Machine-learning estimates, not calculations

When trigonal Ti3O(0001)/hexagonal Na3P(10-10) is calculated with surrogate r2SCAN+rVV10 (remark: this method failed a lab check: work of separation), the work per unit area to separate the interface into two free surfaces is 1.25 J/m2.

When P4/mbm Ta3B2(100) on I4/mcm Zr2Si(101) is calculated with surrogate r2SCAN+rVV10, the work per unit area to separate the interface into two free surfaces is 3.94 J/m2.

We ran surrogate r2SCAN+rVV10 on cubic TaN(100)/tetragonal La2O2Te(103) (remark: this method failed a lab check: work of separation) and found that its work per unit area to separate the interface into two free surfaces is 1.29 J/m2.

When cubic Au(110)/cubic CsPbCl3(100) is calculated with surrogate r2SCAN+rVV10 (remark: this method failed a lab check: work of separation), the work per unit area to separate the interface into two free surfaces is 0.69 J/m2.